ML-HSE06+SOC predicts that the ZnCdSe (Zn content 37.5%)/In₀.₅Al₀.₅As₀.₃₇₅P₀.₆₂₅ heterojunction on a (001) In₀.₇₅Al₀.₂₅As substrate (remark: this method failed a lab check) has a conduction-band offset (second layer minus the first layer) of 0.57 eV. ML-HSE06+SOC gives the Al₀.₇₅Ga₀.₂₅As₀.₈₁₂₅P₀.₁₈₇₅/Si heterojunction on a (001) GaAs substrate (remark: this method failed a lab check) a conduction-band offset (second layer minus the first layer) of -0.67 eV. ML-HSE06+SOC gives the InGaAs (In content 87.5%)/AlGaSb (Al content 93.75%) heterojunction on a (001) InP substrate (remark: this method failed a lab check) a conduction-band offset (second layer minus the first layer) of 1.02 eV. ML-HSE06+SOC predicts that CdS0.5625Se0.4375/Hg0.5Cd0.5S on InP(001) (remark: this method failed a lab check) has a conduction-band offset (second layer minus the first layer) of -0.53 eV. ML-HSE06+SOC gives In0.1875Al0.125Ga0.6875As0.875P0.125/CdS0.3125Se0.6875 on GaSb(001) (remark: this method failed a lab check) a conduction-band offset (second layer minus the first layer) of -0.04 eV. ML-HSE06+SOC predicts that Si0.65625Ge0.34375/Si0.75Ge0.25 on Si(001) (remark: this method failed a lab check) has a conduction-band offset (second layer minus the first layer) of -0.03 eV. ML-HSE06+SOC predicts that the InGaP (In content 6.25%)/SiSn (Sn content 12.5%) heterojunction on a (001) In₀.₀₆₂₅Ga₀.₉₃₇₅P substrate (remark: this method failed a lab check) has a conduction-band offset (second layer minus the first layer) of -0.63 eV. ML-HSE06+SOC gives the Al₀.₆₈₇₅Ga₀.₃₁₂₅As₀.₂₅Sb₀.₇₅/In₀.₁₈₇₅Ga₀.₈₁₂₅As₀.₈₇₅P₀.₁₂₅ heterojunction on a (110) In₀.₄₃₇₅Al₀.₅₆₂₅As₀.₇₅P₀.₂₅ substrate (remark: this method failed a lab check) a conduction-band offset (second layer minus the first layer) of -0.49 eV. ML-HSE06+SOC predicts that ZnSe0.0625Te0.9375/In0.5625Al0.4375As0.25P0.75 on GaSb(110) (remark: this method failed a lab check) has a conduction-band offset (second layer minus the first layer) of -0.85 eV. ML-HSE06+SOC predicts that the AlSb/InAlAs (In content 6.25%) heterojunction on a (110) InAs substrate (remark: this method failed a lab check) has a conduction-band offset (second layer minus the first layer) of -0.50 eV. ML-HSE06+SOC predicts that the InGaAs (In content 56.25%)/AlGaAs (Al content 56.25%) heterojunction on a (110) InAs substrate (remark: this method failed a lab check) has a conduction-band offset (second layer minus the first layer) of 0.60 eV. ML-HSE06+SOC predicts that the CdS/In₀.₁₂₅Al₀.₈₇₅As₀.₃₇₅Sb₀.₆₂₅ heterojunction on a (110) Hg₀.₁₈₇₅Cd₀.₈₁₂₅S substrate (remark: this method failed a lab check) has a conduction-band offset (second layer minus the first layer) of 0.88 eV. ML-HSE06+SOC predicts that the GaAsP (P content 43.75%)/GaAsP (P content 37.5%) heterojunction on a (001) In₀.₂₅Ga₀.₇₅P substrate (remark: this method failed a lab check) has a conduction-band offset (second layer minus the first layer) of -0.03 eV. ML-HSE06+SOC predicts that Hg0.125Cd0.125Mg0.75Te/Hg0.5Mg0.5S0.25Te0.75 on CdTe(001) (remark: this method failed a lab check) has a conduction-band offset (second layer minus the first layer) of -0.86 eV. ML-HSE06+SOC gives the AlP/Al₀.₈₇₅Ga₀.₁₂₅As₀.₈₇₅P₀.₁₂₅ heterojunction on a (110) GaAs₀.₁₈₇₅P₀.₈₁₂₅ substrate (remark: this method failed a lab check) a conduction-band offset (second layer minus the first layer) of 0.08 eV. ML-HSE06+SOC predicts that the InAlSb (In content 18.75%)/AlGaSb (Al content 75%) heterojunction on a (001) GaSb substrate (remark: this method failed a lab check) has a conduction-band offset (second layer minus the first layer) of 0.02 eV.